Predictions of a model fitted to DFT for materials that may not exist

ML-HSE06 run on tetragonal BiRu₃O₇ in No. 131 finished: estimated band gap Eg = 0.00 eV
ML-HSE06 run on orthorhombic Li₆H₄O in No. 63 finished: estimated band gap Eg = 4.89 eV